Predictions of a model fitted to DFT for possibly hypothetical materials:

Task: estimate the ML-DD-RSH-CAM result for an aluminum self-interstitial (Al_i) in ScAlF6 (R-3) (remark: further charges may be stable).
Answer: transition level ε(+/0) measured from the VBM 8.97 eV